bilayer ReTe2 by ML-r2SCAN+rVV10 (remark: this method failed a lab check) → work of adhesion 0.338 J/m²